ML-r2SCAN and r2SCAN+rVV10 predicts that CaCsPSe4 (P21/m) has a static relative permittivity of 8. ML-r2SCAN+rVV10 with HSE06 band edges gives ML PtTe2/Mg(10-10) (remark: this method failed a lab check) an n-SBH of 0.8 eV. ML-r2SCAN+rVV10 predicts that the interface between TiAl(101) and polar orthorhombic hafnia-structured HfO2(110) (remark: this method failed a lab check) has a work of separation of 2.0 J/m^2. ML-RPBE predicts that the (20-21) surface of InNbTi (P63/mmc) has a RPBE ΔE_ads(*O) of -2.6 eV.